Estimated by a model fitted to DFT

1. monoclinic HfO2, complex of the Se-on-O substitution and Ca occupying one Hf site at nearest-neighbour separation: estimated HSE06 binding energy of the neutral pair 2.94 eV
2. β-SiC, As-on-C substitution with C at a site normally held by Si as its nearest neighbour: ML-HSE06 Fermi-level-dependent binding energy at the conduction band's bottom 1.23 eV
3. fluorite-type calcium fluoride in Fm-3m, No. 225, vanadium diffusing interstitially, q = +5: ML-predicted r²SCAN migration barrier 2.38 eV
4. alpha-quartz SiO2 in P3221, Hf_Si-Y_Si pair: ML-HSE06 binding energy of the pair in charge state -1 -0.07 eV
5. Al2O3, Cr_i [0], corundum: ML-predicted r2SCAN migration barrier 3.02 eV
6. monoclinic ZrO2, 1NN complex of the Ca-on-Zr substitution with a single Cu atom replacing Zr: ML-estimated HSE06 binding energy with pair and constituents neutral 1.13 eV
7. crystalline InGaZnO4, with Ga and Zn ordered in rows, substitutional Mn on the Ga site adjacent to Y at a site normally held by In: estimated HSE06 (remark: shallow levels aren't counted) location of ε(+2/+1) above the valence band edge 0.4 eV
8. ZnSe in F-43m, migration of interstitial Hf, zinc-blende, charge +3: estimated r2SCAN activation energy for migration 1.39 eV
9. silicon, H_Si substitution paired with Pd on the Si site: surrogate HSE06 binding energy (positive if they attract) (Fermi level at the valence band's top) 1.26 eV
10. tetragonal SrTiO3, nearest-neighbor pair of antimony replacing a strontium atom and antimony replacing a strontium atom: ML-HSE06 (remark: shallow levels aren't counted) +4/+2 level relative to the VBM 1.82 eV
11. rock-salt MgO, Sc on Mg's site next to interstitial Fe: surrogate HSE06 neutral-state association energy 0.53 eV
12. zinc-blende GaAs, -2 state of C_As–V_As pair: surrogate HSE06 migration barrier 2.59 eV
13. wurtzite AlN, As on Al's site next to As on N's site: surrogate HSE06 pair binding energy for a Fermi level at the valence band's top -1.35 eV